Estimates for ideal, clean interfaces

cubic InAs (100)/cubic NaCl (100) junction
functional: ML-predicted r²SCAN+rVV10
work of separation per unit area: 0.2 J m⁻²